Estimates for ideal, clean interfaces

crystal	method	remark	ideal work of separation [J m⁻²]
AlTi$_{4}$N$_{3}$ (0001)/RbPrSe$_{2}$ (10$\bar{1}$1) junction	surrogate r²SCAN+rVV10	this method failed a lab check: work of separation	1.29
TbMg (110)/YPt$_{3}$ (100) junction	surrogate r²SCAN+rVV10	-	4.14
V (110) in contact with SiO$_{2}$ (110) (rutile structure)	surrogate r²SCAN+rVV10	this method failed a lab check: a work of adhesion's change between two substrates	2.11
YSb (100)/NdSe (100) junction	surrogate r²SCAN+rVV10	-	1.27
P4/mmm PdHg(101) on C2/m Sc2Si2O7(010)	surrogate r²SCAN+rVV10	this method failed a lab check: work of separation	0.68
La (111) in contact with HfO$_{2}$ (001) (tetragonal zirconia structure)	surrogate r²SCAN+rVV10	this method failed a lab check: a work of adhesion's change between two substrates	1.83
WN (10$\bar{1}$0)/CuAl$_{2}$ (101) junction	surrogate r²SCAN+rVV10	-	2.12
Re (0001)/TaB$_{2}$ (10$\bar{1}$1) junction	surrogate r²SCAN+rVV10	-	4.11